Surrogate-model predictions

## cubic PdGa(100) deposited on hexagonal Hf(10-10)
ML-estimated r²SCAN+rVV10 results
interfacial work of separation: 3.8 J/m^2

## tetragonal InGaP2(001) [zincblende (100)] deposited on tetragonal BaTe3(001)
ML-estimated r²SCAN+rVV10 results
interfacial work of separation: 0.7 J/m^2

## cubic Au(111) deposited on hexagonal WB2(0001)
ML-estimated r²SCAN+rVV10 results
interfacial work of separation: 4.5 J/m^2

## orthorhombic Cu3Al(021) deposited on orthorhombic CoGe2(201)
ML-estimated r²SCAN+rVV10 results
interfacial work of separation: 2.5 J/m^2